## In14Zn12N13 (space group P1), (012) surface
ML-DFT (r2SCAN) results
E_surf: 0.67 J m⁻²

## O14Pb5Ti5 (space group P1, No. 1), F replacing O (F_{O})
ML-DD-RSH-CAM results
remark: further charges may be stable
E(1+/0) - E_VBM: 0.89 eV

## a-Al0.92Y0.08O1.5
ML-r2SCAN with HSE06's shift results
remark: a learned potential made the glass; this method failed a lab check
estimated optical band gap E_g from the Tauc plot: 5.75 eV

## Cs3Se4V (space group I-43m, No. 217), (110) face, from the bulk band edges
ML-hybrid DFT (HSE06) results
ionization energy: 4.56 eV

## interface between Ag(001) and Nb2C(0001) (anti-CdI2 type)
ML-r2SCAN+rVV10 results
remark: this method failed a lab check
work of separation W_sep: 3.17 J m⁻²

## MgCrS2 (space group C2/c), interstitial S
ML-r2SCAN+rVV10 with HSE06 band edges results
remark: further charges may be stable
E(0/1−) - E_VBM: 1.56 eV

## Sc2Mn3Br (space group R-3m)
ML-r2SCAN+rVV10 results
bulk modulus K: 57 GPa

## Mn7O12Si (space group C2/c, No. 15)
ML-hybrid DFT (HSE06) results
static k value: 13.5

## Zr2Pt2InSb (space group P-4m2), Pt vacancy
ML-r2SCAN with HSE06 band edges results
remark: further charges may be stable
E(0/1−) - E_VBM: 0.94 eV

## Yb3Be2B4 (space group P-62m)
ML-DFT (r2SCAN) results
formation energy: -0.28 eV per atom

## a-As16Ge43S7Se34
an ML model of a learned potential results
ρ_mass: 4.51 g cm⁻³

## Lu(10-10) [P6_3/mmc]/SnSe(010) [Cmcm] interface
ML-r2SCAN+rVV10 results
remark: this method failed a lab check
work of separation W_sep: 2.14 J m⁻²

## LaAlO3(10-14) [R-3c]/HgCdTe2(100) [P-4m2] [zincblende (110)] interface
ML-r2SCAN+rVV10 results
remark: this method failed a lab check
work of separation W_sep: 0.50 J m⁻²

## O4RaTm2 (space group Cmcm, No. 63), vacant Tm site (Va_{Tm})
ML-hybrid DFT (HSE06) results
remark: further charges may be stable; 4f levels left out
E(1+/0) - E_VBM: 0.70 eV

## C2O14PdZr4 (space group Fmm2, No. 42), (010) face
ML-r2SCAN+rVV10 results
ionization energy: 7.21 eV

## CoCrIr2 (space group Pmmn, No. 59)
ML-DFT (r2SCAN) results
bare plasma frequency ω_pl: 3.87 eV

## In0.25Ga0.75As0.375P0.625/AlP on Si0.75Ge0.25(001)
ML-HSE06 with spin–orbit coupling results
remark: this method failed a lab check
CBO (second layer − the first layer): -0.45 eV

## a-Ge21Sb22Se57
ML-r2SCAN+rVV10 results
remark: a learned potential made the glass
mass density ρ_m: 4.88 g cm⁻³

## Fr3MgNi2F9 (space group P1), (010) surface
ML-DFT (r2SCAN) results
ionization energy: 5.19 eV

## IrO2(110)/arsenene monolayer
ML-r2SCAN+rVV10 results
W_ad (unrelaxed): 2.10 J m⁻²

## Al0.25Ga0.75As0.4375Sb0.5625/Sn0.09375Ge0.90625 heterostructure on a (001) InP substrate
ML-HSE06 with spin–orbit coupling results
remark: this method failed a lab check
CBO (second layer − the first layer): -0.60 eV

## film of NiTe2(0001) [P-3m1] on AlN(10-10) [P6_3mc]
ML-r2SCAN+rVV10 with HSE06 band edges results
remark: this method failed a lab check
n-SBH: 3.32 eV

## InP0.6875As0.3125/GaSb0.3125As0.6875 heterostructure on a (001) InP substrate
ML-HSE06 with spin–orbit coupling results
remark: this method failed a lab check
VBO (first layer − the second layer): -0.56 eV

## Ba0.5Pb0.5Hf0.75Ge0.25O3/Sr0.5Ba0.5TiO3 heterostructure on a (001) KTa0.75Nb0.25O3 substrate
an ML model of a dielectric-dependent hybrid with spin–orbit coupling results
remark: this method failed a lab check
CBO (second layer − the first layer): -1.16 eV

## B6Fe3Sm4 (space group C2/m, No. 12), (B_Fe + Fe_B) defect complex, charge: 0
ML-DFT (r2SCAN) results
antisite pair formation energy (nearby sites): 1.94 eV

## ClNa3O6SrTi2 (space group P2_1, No. 4)
ML-r2SCAN+U results
remark: without LO-TO splitting
maximum zone-center phonon frequency (no LO-TO splitting): 841 cm⁻¹

## AlSb0.9375As0.0625/In0.1875Al0.8125As0.1875Sb0.8125 heterostructure on a (001) GaSb substrate
ML-HSE06 with spin–orbit coupling results
remark: this method failed a lab check
CBO (second layer − the first layer): -0.01 eV

## AuMnPt (space group Imm2, No. 44)
ML-DFT (r2SCAN) results
bare plasma frequency ω_pl: 4.67 eV

## Fm-3m Ag(110) on Ima2 Ca2Al2O5(110)
ML-r2SCAN+rVV10 with HSE06 band edges results
remark: this method failed a lab check
n-SBH: 3.18 eV

## NaO10V4 (space group Cm, No. 8), neutral vacant O site (Va_{O}), O-rich conditions
ML-DFT (r2SCAN) results
formation energy E_f: 1.82 eV

## AgCoO2(10-10) [P6_3/mmc] deposited on AlInP2(100) [P-4m2] [zincblende (110)]
ML-r2SCAN+rVV10 with HSE06 band edges results
VBO (film − the substrate): -0.85 eV

## Bi16GeHg8Pd3 (space group Pm, No. 6)
ML-r2SCAN+rVV10 results
formation energy: 0.00 eV per atom